# ML estimates for real and hypothetical materials

formula & space group & method & zero point energy [meV/atom] \\
\hline
K2CdMgSe2 & P-4m2 & ML-r²SCAN+rVV10 & 23 \\